Estimates, from a fitted model

# ML-estimated E_g [eV]; ML-estimated mean atomic volume [Å³]; ML-estimated hardness [GPa]; ML-estimated Young's modulus [GPa]
RhBi₇S₅F₁₄ is 1.8 17.0 1.58 58
BiCsS₆ is 1.7 28 1.19 25.0
Y₃CsS₅ is 2.7 27 2.87 67
Hg₃AgSe₆P is 1.2 26 1.09 37.7
Ag₂Al₄Te₃Se₄ is 2.5 27 2.28 50.1
tetragonal HgSbO₂I (No. 139) is 2.5 22 1.47 43.7
CaBi₂O₆ is 2.5 14.5 3.66 108
NiSnO₂ is 1.5 13.9 4.24 83
cubic Zn₀.₉₅₁Ag₀.₀₀₀₃Cu₀.₀₁₃₈S (No. 216) is 3.5 19.7 2.10 86
Ba₃Mg₀.₄Ca₀.₆Ta₂O₉ is 4.3 14.2 10.1 196
Li0.3Rb0.7F is 10.2 18.5 0.60 38.5
Ag₂Mo₃HfO₁₂ is 2.8 13.2 4.36 72
MoH2O2 is 2.4 8.6 4.81 103
AgYb₀.₉₉Fe₀.₀₁O₂ is 3.5 15.2 5.2 96
Cs2TiCrCu3S6 is 1.1 22 2.82 55
CuLi₂Cl₃Br is 2.2 21 1.17 26.3
In₂CsAsS₇ is 2.6 27 1.56 30.5
Al₀.₀₃Zn₀.₉₉Sb₀.₀₁Te₀.₉₇ is 2.2 28 1.39 59
FeKTeP₂O₁₀ is 2.4 13.7 5.5 90
Al6Ag8Ge3Rh2S22 is 2.3 21 2.85 58
SrZr2Se5 is 1.2 25 2.66 66
LaTe₀.₁O₁.₉ is 4.2 16.1 6.6 151
In₄CdSb₄S is 0.36 32 2.26 51
Y2CuMnO6 (P21/c) is 1.4 11.1 10.8 186
Cd₀.₁₁Zn₀.₈₉O is 2.9 12.4 4.55 107
Zn0.9S0.85Ga0.1P0.15 is 2.7 19.8 3.38 91
CuLuOSe is 2.4 15.9 3.89 100
ZnHg3(SI2)2 is 2.3 33 0.62 22.9
Hg1.764H2.529I0.85Cl0.15 is 3.2 22 0.64 14.8
SnCdLi₂Te₃S is 1.4 29 1.58 30.6
MgCa₂N₂ is 2.4 16.0 6.2 125
Ag₆InTbBa₂Te₈ is 0.9 30 1.36 42.3